Surrogate-model predictions

When P63/mmc NiSb(10-10) on Fm-3m ZrN(100) is calculated with surrogate r2SCAN+rVV10, the work of interfacial separation is 1.39 J m⁻².
We ran surrogate r2SCAN+rVV10 on a film of potassium (110) on hafnium nitride (110) (remark: this method has passed no lab check, and failed one on pairs that react) and found that its work of separation (WoS) is 1.26 J m⁻².
When I4/mcm Cr5B3(112) on Pm-3m CuAu3(100) is calculated with surrogate r2SCAN+rVV10, the work of interfacial separation is 3.69 J m⁻².
We ran surrogate r2SCAN+rVV10 on rhombohedral antimony (0001) on a tetragonal copper gallium sulfide (110) substrate (remark: this method failed a lab check: work of separation) and found that its work of interfacial separation is 0.37 J m⁻².
We ran surrogate r2SCAN+rVV10 on cubic YRh2 (110) on a tetragonal zinc diphosphide (001) substrate (remark: this method failed a lab check: work of separation) and found that its work of interfacial separation is 2.35 J m⁻².
We ran surrogate r2SCAN+rVV10 on orthorhombic KAs (001) on a cubic ScPdSb (110) substrate and found that its work of interfacial separation is 0.81 J m⁻².
When tetragonal yttrium disilicide (101) on a tetragonal bismuth oxybromide (001) substrate is calculated with surrogate r2SCAN+rVV10 (remark: this method failed a lab check: work of separation), the work of interfacial separation is 0.71 J m⁻².
When cubic LaMg2 (100) on a cubic SrPd2 (100) substrate is calculated with surrogate r2SCAN+rVV10, the work of interfacial separation is 2.47 J m⁻².